Surrogate-model predictions

We ran ML-predicted r²SCAN+rVV10 on hexagonal La(0001) grown on cubic Ca3SnO(110) (remark: this method failed a lab check: work of separation) and found that its interface separation energy is 1.05 J/m2. When hexagonal BaNiO3(10-10) grown on trigonal AlPO4(10-10) is calculated with ML-predicted r²SCAN+rVV10, the interface separation energy is 0.39 J/m2. We ran ML-predicted r²SCAN+rVV10 on P6/mmm LaGa2(0001) on R-3m RbTbSe2(0001) (remark: this method failed a lab check: work of separation) and found that its interface separation energy is 0.69 J/m2. We ran ML-predicted r²SCAN+rVV10 on tetragonal GeO2(100) grown on trigonal BaMg2P2(10-11) and found that its interface separation energy is 0.77 J/m2. We ran ML-predicted r²SCAN+rVV10 on the interface between Hf(0001) and PbO(001) (litharge type) (remark: this method failed a lab check: a work of adhesion's change between two substrates) and found that its work of interfacial separation per unit area is 0.88 J/m2. When tetragonal CuMnAs(100) grown on A15 Nb3Au(100) is calculated with ML-predicted r²SCAN+rVV10, the interface separation energy is 3.04 J/m2. We ran ML-predicted r²SCAN+rVV10 on Pm-3m CsCl(100) on I4/mmm Ba2ZrO4(001) and found that its interface separation energy is 0.36 J/m2. We ran ML-predicted r²SCAN+rVV10 on TiSi2(001) (Fddd) grown on orthorhombic CaZrO3(010) (remark: this method failed a lab check: work of separation) and found that its interface separation energy is 1.52 J/m2. We ran ML-predicted r²SCAN+rVV10 on cubic Co2MnSi(110) grown on orthorhombic Sn2S3(101) (remark: this method failed a lab check: work of separation) and found that its interface separation energy is 1.37 J/m2. When tetragonal TaP(001) grown on cubic Mo3Ge(100) is calculated with ML-predicted r²SCAN+rVV10, the interface separation energy is 4.86 J/m2. We ran ML-predicted r²SCAN+rVV10 on MoSi2-type OsAl2(001) grown on tetragonal AcOCl(001) and found that its interface separation energy is 0.58 J/m2. When cubic LaPb3(110) grown on Chevrel-phase Mo3Te4(10-11) is calculated with ML-predicted r²SCAN+rVV10, the interface separation energy is 1.3 J/m2. We ran ML-predicted r²SCAN+rVV10 on the interface between V(110) and MoSi2(110) (molybdenum disilicide type) (remark: this method has passed no lab check, and failed one on pairs that react) and found that its work of interfacial separation per unit area is 4.9 J/m2. We ran ML-predicted r²SCAN+rVV10 on the interface between TiN(001) and B-terminated YB2(0001) (aluminium diboride type) (remark: this method has passed no lab check, and failed one on pairs that react) and found that its work of interfacial separation per unit area is 3.31 J/m2. We ran ML-predicted r²SCAN+rVV10 on cubic VH2(111) grown on monoclinic MnPS3(001) (remark: this method failed a lab check: work of separation) and found that its interface separation energy is 0.44 J/m2. We ran ML-predicted r²SCAN+rVV10 on hexagonal C(0001) grown on β-Mo2N(101) and found that its interface separation energy is 1.37 J/m2. We ran ML-predicted r²SCAN+rVV10 on fcc Pd(100) grown on orthorhombic BiInO3(100) (remark: this method failed a lab check: work of separation) and found that its interface separation energy is 1.65 J/m2. We ran ML-predicted r²SCAN+rVV10 on hexagonal NbAu2(10-10) grown on tetragonal Hf2Ge(112) and found that its interface separation energy is 4.5 J/m2. We ran ML-predicted r²SCAN+rVV10 on cubic CdF2(111) grown on cubic C(111) and found that its interface separation energy is 0.96 J/m2. We ran ML-predicted r²SCAN+rVV10 on Im-3m Mo(111) on I41md TaP(101) and found that its interface separation energy is 3.87 J/m2. We ran ML-predicted r²SCAN+rVV10 on Im-3m K(110) on P4/nmm Ta2Se(001) and found that its interface separation energy is 0.63 J/m2. When α-Ti3SiC2(0001) grown on hexagonal CaIn2P2(0001) is calculated with ML-predicted r²SCAN+rVV10 (remark: this method failed a lab check: work of separation), the interface separation energy is 2.87 J/m2. When trigonal ZrSe2(0001) grown on trigonal Tm2O2S(0001) is calculated with ML-predicted r²SCAN+rVV10, the interface separation energy is 0.46 J/m2. We ran ML-predicted r²SCAN+rVV10 on orthorhombic SrBi2Ta2O9(100) grown on rhombohedral NaErS2(10-14) and found that its interface separation energy is 1.09 J/m2.